Estimated by a model fitted to DFT

ML-estimated r2SCAN+rVV10 run on film of cubic CdS (110) on rhombohedral KDyS2 (10-14) finished: work of separation (WoS) = 0.67 J/m²
ML-estimated r2SCAN+rVV10 run on film of trigonal ZrSe2 (0001) on tetragonal SnO2 (100) finished: work of separation (WoS) = 0.3 J/m²